1T'-MoTe2(001) contact on cubic GeTe(111)
functional: ML-r²SCAN+rVV10 with HSE06 band edges
remark: this method failed a lab check
electron barrier height: 0.6 eV

Co2Si(100) contact on ZnAl2S4(100)
functional: ML-r²SCAN+rVV10 with HSE06 band edges
remark: this method failed a lab check
electron barrier height: 1.4 eV